Compound  Symmetry  Case  Functional  Remark  Ionisation energy [eV]
La3 Sc1 Se6  C2/m, monoclinic  (31-2) face, from the bulk band edges  ML-HSE06  -  5.69
C12H11N3OS  P-1, triclinic  (001) face, from the bulk band edges  ML-HSE06  -  5.80
Hf1 Ni2 O4  P4/nmm, tetragonal  (100) face, from the bulk band edges  ML-HSE06  -  6.36
Ba1 Cs1 F3  Pm-3m, cubic  (211) face, from the bulk band edges  ML-r2SCAN  -  6.59
BaCaNiF7  P21/c  (10-1) surface, from the bulk band edges  ML-HSE06  -  9.21
F8 Mo1 V1  C2/m, monoclinic  (10-1) face, from the bulk band edges  ML-HSE06  -  8.65
Ag1 Ho1 O2  R-3m, rhombohedral  (0001) face, from the bulk band edges  ML-HSE06  4f levels left out  4.62
LaCo2BP2O10  P21/m  (102) surface, from the bulk band edges  ML-HSE06  -  7.60
As1 Cu1 In2 Se2  I-4m2, tetragonal  (116) face, from the bulk band edges  ML-HSE06  -  5.31
Br6 Cd1 K4  R-3c, rhombohedral  (01-12) face, from the bulk band edges  ML-r2SCAN+rVV10  -  5.78
BaV2O6 (barium metavanadate)  Pnma, orthorhombic  (010) face, from the bulk band edges  ML-r2SCAN  -  6.95
Ba1 H3 N3 Na1 O6 P3  C2/m, monoclinic  (11-2) face, from the bulk band edges  ML-HSE06  -  7.57
InP  Pm  (102) surface, from the bulk band edges  ML-r2SCAN+rVV10  -  5.30
C4H10N4Si  P21, monoclinic  (001) face, from the bulk band edges  ML-HSE06  -  6.11
Be3 O2 S1  Cc, monoclinic  (010) face, from the bulk band edges  ML-r2SCAN  -  6.54
Be3 S5 Sn1  R3m, rhombohedral  (01-15) face, from the bulk band edges  ML-HSE06  -  6.25
Be1 Pr2 Se4  Pmn21, orthorhombic  (001) face, from the bulk band edges  ML-r2SCAN+rVV10  4f levels left out  5.43
Ga3VO6  R-3  (0001) surface, from the bulk band edges  ML-r2SCAN  -  5.14
Ba4Pb3O10  Fmm2  (012) surface, from the bulk band edges  ML-r2SCAN  -  4.74
K2CdGeTe4  I-42m  (110) surface, from the bulk band edges  ML-HSE06  -  3.61
Pr3SbO7  C2221  (011) surface, from the bulk band edges  ML-r2SCAN  4f levels left out  6.14
B1 Be1 S7 Y3  P63, hexagonal  (10-10) face, from the bulk band edges  ML-HSE06  -  6.13
Ba3Pr2(PO4)4  C2/c  (100) surface, from the bulk band edges  ML-r2SCAN  4f levels left out  5.46
HfO2 (hafnia)  P21/c, monoclinic  (001) face, from the bulk band edges  ML-HSE06  -  8.46